interface between BaSi and AlN(10-10) by ML-r²SCAN with HSE06 band edges (remark: this method failed a lab check) -> Schottky barrier Φn 2.4 eV
amorphous Si32La31B24P13 oxide by ML-r²SCAN with HSE06's shift (remark: a learned potential made the glass; this method failed a lab check) -> estimated Tauc band gap 6.6 eV
Ga(010) bonded to Ta2C(0001) (anti-CdI2 type) by ML-r²SCAN+rVV10 (remark: this method failed a lab check) -> work of separation W_sep 3.7 J/m2
Ga3AlSb4 [P-43m], Zn on Ga's site by an ML model of the study of a defect (r²SCAN+rVV10, against HSE06's band edges) (remark: further charges may be stable) -> ΔEf of the defect at midgap under optimal growth conditions for its formation -0.1 eV
Ni12AlO26 [R-3], neutral O vacancy, O-rich by ML-r²SCAN -> formation energy 0.6 eV
hexagonal HfNiPd2 [P63/mmc, hexagonal] by ML-r²SCAN -> enthalpy of formation -0.6 eV atom⁻¹
BaSb2Te4 [R-3m] by ML-r²SCAN+rVV10 -> enthalpy of formation -0.6 eV atom⁻¹
bilayer VRuTe4 by ML-r²SCAN+rVV10 (remark: this method failed a lab check) -> ideal work of separation 0.38 J/m2
orthorhombic Ga2LiN4V(110) surface [Pmn21, orthorhombic] by ML-r²SCAN -> IP 5.5 eV
orthorhombic BiHf7S5 [Cmcm, orthorhombic] by ML-r²SCAN+rVV10 -> shear modulus 61 GPa
rhombohedral K7Nb8O24 [R3m, rhombohedral] by ML-r²SCAN -> room-temperature resistivity 99 micro-ohm cm
rhombohedral Al3C3Y [R3m, rhombohedral] by ML-B3LYP -> estimated energy band gap 1.2 eV
trigonal Cu2Mn3Rb4S9 [P-3, trigonal] by ML-r²SCAN -> shear modulus 12 GPa
Al0.6875In0.3125N/Al0.8125In0.1875N heterojunction on a (0001) In0.125Ga0.875N substrate by ML-HSE06 with spin–orbit coupling (remark: this method failed a lab check) -> conduction-band edge of the second layer above that of the first layer 0.5 eV
CuInF6 [P-1] by ML-r²SCAN+U (remark: without LO-TO splitting) -> highest-frequency Γ mode without LO–TO splitting 592 cm^-1
RbNa2Ca5Cl13 [Pbcm] by ML-r²SCAN+rVV10 -> shear modulus 13 GPa